Machine-learning estimates, not calculations

compound & functional & remark & separation work [J/m^2] \\
\hline
TaN(10-11) (P-62m) on a tetragonal Ca4Sb2O(001) substrate & surrogate r²SCAN+rVV10 & this method failed a lab check: work of separation & 1.4 \\
Pmmn Cu3Sn(100) on P212121 BaSiO3(001) & surrogate r²SCAN+rVV10 & this method failed a lab check: work of separation & 0.7 \\
tetragonal Sn(100) on a hexagonal TiB2(10-11) substrate & surrogate r²SCAN+rVV10 & - & 1.9 \\
orthorhombic Cu3Sn(100) on a rhombohedral Ti5Al2C3(0001) substrate & surrogate r²SCAN+rVV10 & - & 3.6 \\